# Values estimated by a neural network for known or invented materials

crystal	method	remark	predicted Tauc optical gap [eV]
amorphous Ga70Zr30 oxide	ML-r2SCAN with HSE06's shift	a learned potential made the glass; this method failed a lab check	4.43
amorphous hafnium zinc oxide (Zn/(Hf+Zn) = 0.39)	ML-r2SCAN with HSE06's shift	a learned potential made the glass; this method failed a lab check	4.77
amorphous lanthanum germanium oxide (La0.96Ge0.04O1.52)	ML-r2SCAN with HSE06's shift	a learned potential made the glass; this method failed a lab check	4.85
amorphous HfSiON (29.9 at.% Hf, 6.1 at.% Si, 48 at.% O and 16 at.% N)	ML-r2SCAN with HSE06's shift	a learned potential made the glass; this method failed a lab check	3.99
amorphous Se-Sb-Ge (19 at.% Sb and 12 at.% Ge, balance Se)	ML-r2SCAN with HSE06's shift	a learned potential made the glass; this method failed a lab check	1.52
amorphous silicon tantalum germanium oxide (Si0.85Ta0.09Ge0.06O2.045)	ML-r2SCAN with HSE06's shift	a learned potential made the glass; this method failed a lab check	6.03
amorphous Al93Sc7 oxide	ML-r2SCAN with HSE06's shift	a learned potential made the glass; this method failed a lab check	5.85
amorphous tin lanthanum silicon oxide (La/(Sn+La+Si) = 0.31, Si/(Sn+La+Si) = 0.22)	ML-r2SCAN with HSE06's shift	a learned potential made the glass; this method failed a lab check	3.81
amorphous Ge-Se-Ga (17 at.% Se and 16 at.% Ga, balance Ge)	ML-r2SCAN with HSE06's shift	a learned potential made the glass; this method failed a lab check	0.59
amorphous tantalum zirconium oxide (Ta0.78Zr0.22O2.39)	ML-r2SCAN with HSE06's shift	a learned potential made the glass; this method failed a lab check	4.70
amorphous Ag-Ge-Te-Ga (34 at.% Ge, 19 at.% Te and 12 at.% Ga, balance Ag)	ML-r2SCAN with HSE06's shift	a learned potential made the glass; this method failed a lab check	0.46
amorphous boron lanthanum oxide (B0.6La0.4O1.5)	ML-r2SCAN with HSE06's shift	a learned potential made the glass; this method failed a lab check	6.35